A fitted model's guesses for real and hypothetical materials (not simulated directly)

With ML-HSEsol, we obtain for Sr6Ce3Ho2Cu6S18 [P1, No. 1] (remark: 4f levels left out) a predicted band gap of 1.23 eV. Calculations on Fm-3m K2SnCl6(110) on I-4 ZnGa2S4(100) with ML-r2SCAN+rVV10 with HSE06 band edges yield a barrier height for holes going from K2SnCl6 to ZnGa2S4 of -1.01 eV.